Estimated by a model fitted to DFT

- monoclinic ZrO2, (Mo_Zr + N_O) complex: ML-predicted HSE association energy for Mo_Zr^+2 + N_O^-1 → (Mo_Zr-N_O)^+1 (energy cost of separating the pair) 1.26 eV